Surrogate-model predictions

{"formula": "Fm-3m Ca(110)/P63/mmc MoTe2(0001) interface", "xc": "ML-estimated r²SCAN+rVV10", "remark": "this method failed a lab check: work of separation", "W_sep [J m⁻²]": 0.87}
{"formula": "P63/mmc MoS2(0001)/Pnma LaLuO3(100) interface", "xc": "ML-estimated r²SCAN+rVV10", "W_sep [J m⁻²]": 0.46}
{"formula": "Pnnm Zr2Se(100)/P63/mmc Tm(10-10) interface", "xc": "ML-estimated r²SCAN+rVV10", "W_sep [J m⁻²]": 2.29}
{"formula": "P4/nmm LaOCl(001)/Pm-3m ScF3(110) interface", "xc": "ML-estimated r²SCAN+rVV10", "W_sep [J m⁻²]": 0.79}